Estimated by a model fitted to DFT

{"formula": "rock-salt MgO", "case": "complex of the oxygen vacancy and an extra, interstitial chromium atom", "xc": "ML-estimated HSE06", "remark": "shallow levels aren't counted", "location of ε(+3/+2) above the valence band edge [eV]": 2.29}
{"formula": "zinc-blende GaSb", "case": "Al occupying one Ga site with Re at a site normally held by Ga as its nearest neighbour", "xc": "surrogate HSE06", "binding energy of the pair in charge state 0 [eV]": 0.06}
{"formula": "zinc-blende GaAs", "case": "1NN complex of the H interstitial with an interstitial Li atom", "xc": "surrogate HSE06", "remark": "shallow levels aren't counted", "transition level above valence band (+2/0) [eV]": 0.39}
{"formula": "HfO2", "sg": "Pca21", "case": "Sc_Hf-Ta_Hf complex", "xc": "ML-HSE06", "remark": "shallow levels aren't counted", "-5/-6 charge-state transition energy above the VBM [eV]": 5.84}
{"formula": "4H-SiC", "sg": "P63mc", "case": "In on C's site next to N on C's site", "xc": "estimated HSE06", "remark": "shallow levels aren't counted", "charge transition level (+1/0) below the conduction band minimum [eV]": 1.99}
{"formula": "zircon-type HfSiO4", "case": "nearest-neighbour configuration of Zn at a site normally held by Si and the Ta_Si substitutional defect", "xc": "estimated HSE06", "binding energy of the +1 complex [eV]": 0.38}
{"formula": "β-Ga2O3", "sg": "C2/m", "case": "Na on the Ga sublattice in the first coordination shell of substitutional Cd on the Ga site", "xc": "ML-estimated HSE06", "charge-conserving binding energy for Cd_Ga(-1) + Na_Ga(-1) → Cd_Ga–Na_Ga(-2) [eV]": -0.11}
{"formula": "α-GaN", "case": "Cu_Ga-V_Ga complex", "xc": "ML-HSE06", "remark": "shallow levels aren't counted", "distance of the -1/-2 level below the conduction band [eV]": 1.32}
{"formula": "C", "sg": "Fd-3m", "case": "Mo on interstitial sites carrying total charge +2, diamond-cubic", "xc": "ML-r2SCAN", "activation energy for migration [eV]": 3.06}
{"formula": "zinc-blende ZnSe", "case": "F on Se's site next to F on Se's site", "xc": "ML-estimated HSE06", "remark": "shallow levels aren't counted", "transition level below conduction band (+2/0) [eV]": 0.61}
{"formula": "CoSi2", "sg": "Fm-3m", "case": "F(Si) diffusing via V(Si), fluorite-type", "xc": "estimated r2SCAN", "hopping barrier for long-range diffusion [eV]": 1.77}
{"formula": "bixbyite In2O3", "case": "Hf_In-V_O complex", "xc": "estimated HSE06", "binding energy when E_F lies at mid-gap [eV]": -0.94}
{"formula": "tetragonal SrTiO3", "sg": "I4/mcm", "case": "F on O's site next to W on Sr's site", "xc": "ML-HSE06", "remark": "shallow levels aren't counted", "ε(+4/+3) − E_V [eV]": 2.15}
{"formula": "wurtzite AlN", "case": "substitutional Cl on the N sublattice next to an extra, interstitial Cl atom", "xc": "ML-predicted HSE06", "remark": "shallow levels aren't counted", "E_C − ε(+1/-1) [eV]": 0.35}
{"formula": "ZrO2", "sg": "P42/nmc", "case": "Ga_Zr with a neighbouring V_Zr carrying total charge -5, tetragonal", "xc": "ML-predicted r2SCAN", "diffusion barrier [eV]": 2.56}
{"formula": "Si2N2O", "sg": "Cmc21", "case": "one Ta atom in place of a host Si atom with a single Hf atom replacing Si as its nearest neighbour", "xc": "surrogate HSE06", "fixed-charge binding energy (q = -2) [eV]": 0.36}
{"formula": "NiSi2", "sg": "Fm-3m", "case": "Ge_Si–V_Si pair, fluorite-type", "xc": "surrogate r2SCAN", "migration energy [eV]": 1.55}
{"formula": "ZnO", "sg": "P63mc", "case": "Zr_Zn bound to a nearest-neighbour Zn vacancy in the 0 charge state, wurtzite", "xc": "surrogate r2SCAN", "migration energy [eV]": 1.46}
{"formula": "α-Al2O3", "sg": "R-3c", "case": "N substituting for O and the Sc-on-Al substitution side by side", "xc": "surrogate HSE06", "remark": "shallow levels aren't counted", "ε(+1/0) − E_V [eV]": 1.56}
{"formula": "InGaZnO4", "sg": "P2/m", "case": "Mn at a Zn site beside Al substituting for In, an ordered alloy", "xc": "surrogate HSE06", "binding energy with pair and constituents neutral [eV]": 0.03}
{"formula": "CaF2", "sg": "Fm-3m", "case": "H interstitial and one Sb atom in place of a host Ca atom on neighbouring sites", "xc": "ML-estimated HSE06", "stabilization energy of the pair in Sb_Ca(+1) + H_i(-1) → Sb_Ca–H_i(0) [eV]": 2.03}
{"formula": "germanium", "case": "Si_Ge-Sn_Ge pair", "xc": "ML-estimated HSE06", "binding energy (positive if they attract) (Fermi level at the valence band's top) [eV]": 0.01}
{"formula": "cubic Y2O3", "sg": "Ia-3", "case": "I on O's site next to interstitial C", "xc": "ML-predicted HSE06", "reaction energy gain for I_O(+1) + C_i(0) → I_O–C_i(+1) [eV]": 0.48}
{"formula": "SiGe", "case": "Co atom at an interstitial site carrying total charge +1, ordered zinc-blende", "xc": "estimated HSE06", "diffusion barrier [eV]": 0.63}
{"formula": "α-quartz SiO2", "case": "Mg_Si-Cu_i pair", "xc": "estimated HSE06", "remark": "shallow levels aren't counted", "(-1/-3) level measured from the valence band maximum [eV]": 7.49}
{"formula": "zinc-blende ZnS", "sg": "F-43m", "case": "Ba at a Zn site paired with Mg substituting for Zn", "xc": "ML-HSE06", "defect-pair binding energy for Ba_Zn(0) + Mg_Zn(0) → Ba_Zn–Mg_Zn(0) [eV]": 0.04}
{"formula": "zinc-blende GaP", "case": "V_Ga defect and a single Mg atom replacing Ga side by side", "xc": "surrogate HSE06", "association energy for Mg_Ga(-1) + v_Ga(0) → Mg_Ga–v_Ga(-1) [eV]": 0.26}
{"formula": "hexagonal La2O3", "case": "N on the O site paired with a Mn_i interstitial", "xc": "ML-predicted HSE06", "binding energy of the complex formed via N_O(+1) + Mn_i(+3) → N_O–Mn_i(+4) [eV]": 0.84}
{"formula": "Hf0.5Zr0.5O2 in hafnia's polar orthorhombic form, with Hf and Zr in alternate (001) planes", "case": "Cu_Zr-Re_Zr pair", "xc": "ML-HSE06", "remark": "shallow levels aren't counted", "ε(+2/+1) − E_V [eV]": 1.27}
{"formula": "rutile GeO2", "case": "nearest-neighbor pair of tungsten at a germanium site and scandium on the germanium site", "xc": "ML-predicted HSE06", "remark": "shallow levels aren't counted", "transition level above valence band (0/-1) [eV]": 3.74}
{"formula": "InGaAs2", "sg": "P-4m2", "case": "interstitial Si diffusion, ordered zinc-blende, charge 0", "xc": "surrogate HSE06", "migration barrier [eV]": 0.65}
{"formula": "Ir", "case": "Zn_Ir–V_Ir complex, fcc", "xc": "ML-predicted r2SCAN", "hopping barrier for long-range diffusion [eV]": 2.37}